Machine-learning estimates, not calculations

estimated r2SCAN predicts that vacancy-mediated sodium diffusion on the yttrium sublattice in FOY (space group R-3m, rhombohedral) (rhombohedral, charge state -5) has a migration barrier of 2.65 eV.